Estimates for ideal, clean interfaces

BaAg₂ (112)/TaRu (110) stack
functional: surrogate r²SCAN+rVV10
work of separation: 2.32 J/m²

Ba₂BiSbO₆ (011̄2)/Mg₃Sb₂ (101̄1) stack
functional: surrogate r²SCAN+rVV10
work of separation: 1.05 J/m²